CdRbAs (P4/nmm), for T = 300 K; ML-r²SCAN; k_L (no isotope scattering): 1.62 W/m·K
Ru (Fm-3m), isolated Y impurity; ML-r²SCAN; solution energy relative to the elemental solute: 1.07 eV
Ti(10-11) (P63/mmc)/Pr2O3(0001) (P-3m1) interface; ML-r2SCAN+rVV10 (remark: this method failed a lab check); W_sep: 2.35 J/m²
tin in molybdenum at 600 K; ML-r²SCAN; GB segregation free energy: -0.92 eV
(001) Li4NaCl5 surface (C2/m); ML-r²SCAN; ionization potential (IP): 7.28 eV
La-terminated La2SiO5(010) covered by CuZn(110); ML-r2SCAN+rVV10 with HSE06 band edges; n-type barrier height: 2.48 eV
(11-1) Cu2FeMg surface (Cm); ML-r²SCAN; γ_surf: 1.43 J/m²
a-Ti-Y-O-N (cation ratio Ti:Y = 56:44, N/(N+O) = 0.48); ML-r2SCAN with HSE06's shift (remark: a learned potential made the glass; this method failed a lab check); estimated E_g (Tauc): 3.15 eV
GaAs channel with an amorphous B0.6Ga0.4O1.5 dielectric; ML-r2SCAN with hybrid band edges (remark: a learned potential made the glass; this method failed a lab check); CBO (insulator relative to the semiconductor): 1.86 eV
a-Si0.47La0.34Al0.19Ox; ML-r²SCAN (remark: a learned potential made the glass); ΔE_form: -3.27 eV atom⁻¹
(101) ZrBa2O4 surface (I4/mmm); ML-r²SCAN; γ_surf: 0.96 J/m²
YZn(110) (Pm-3m)/SrCN2(01-12) (R-3m) interface; ML-r2SCAN+rVV10 (remark: this method failed a lab check); W_sep: 0.97 J/m²